A fitted model's guesses

[ML-r2SCAN] CaNiO2 (Pnma): modulus of rigidity (G) = 68 GPa